These calculated values have been blurred a little, so none is exact

approximate HSE predicts that an Y substitutional on Hf in ferroelectric orthorhombic HfO<sub>2</sub> has a trap level E<sub>t</sub> − E<sub>v</sub> (0/-1) of 0.92 eV.